All results below come from a machine-learned surrogate that estimates what the named method would give; none is a calculation or measurement. Some random noise has been added.

Result for one Fe atom in an interstitial position and one Ca atom in place of a host Si atom on neighbouring sites in Si (Fd-3m), estimated HSE06 level, neutral-pair binding energy: 2.53 eV.
Within estimated HSE06, the neutral binding energy (referenced to the two isolated neutral defects, positive if pairing is favoured) for a defect pair in monoclinic HfO2 with a single O interstitial next to an empty O lattice site comes to 8.4 eV.
At the estimated HSE06 level, the complex binding energy (sum of the two neutral formation energies minus that of the neutral pair) for a complex of Hf on the Ce sublattice and interstitial Zr at nearest-neighbour separation in fluorite CeO2 is 1.27 eV.
Estimated r2SCAN | the Sn_Ge substitutional defect where Pt3Si (cementite type) meets Ge(111) (remark: an idealized interface) | segregation energy per dopant atom | about -0.46 eV
Based on estimated r2SCAN, the segregation energy (energy change on moving the dopant from inside the semiconductor to its most stable interface site) for the Ta interstitial at the interface of TaGe2 on Ge(111) (remark: an idealized interface) is estimated at -4.3 eV.
For the segregation energy per dopant atom of a substitutional Zn atom at the boundary between SiGe(110) and a film of Mo3Ge (A15) (remark: an idealized interface), estimated r2SCAN yields -1.20 eV.
For Ir(111) on rock salt-type KCl(001) with an amount of S equivalent to 0.20 ML between them (remark: this method failed a lab check: a work of adhesion's change between two substrates), we find the estimated r2SCAN+rVV10 relaxed adhesion energy (work per area to split the interface, minimized over which surface keeps the impurity) to be about 0.5 J/m2.
